# Estimates from a network trained on simulations for materials that may not exist

C₆H₁₄MgN₈O₁₄ (P-1); ML-r2SCAN+rVV10; predicted energy gap: 2.58 eV
GaSb/In0.875Ga0.125As0.875Sb0.125 on In0.75Al0.25As(001); ML-HSE06 with spin–orbit coupling (remark: this method failed a lab check); VBO (GaSb relative to In₀.₈₇₅Ga₀.₁₂₅As₀.₈₇₅Sb₀.₁₂₅): 0.50 eV
amorphous Al41Si40Ni19 oxide; ML-r2SCAN meta-GGA (remark: a learned potential made the glass); ε(0): 6.53
ZnSe₀.₇₅S₀.₂₅/Si₀.₅Ge₀.₄₃₇₅Sn₀.₀₆₂₅, strained to GaAs (001); ML-HSE06 with spin–orbit coupling (remark: this method failed a lab check); CBO (Si₀.₅Ge₀.₄₃₇₅Sn₀.₀₆₂₅ relative to ZnS₀.₂₅Se₀.₇₅): -0.14 eV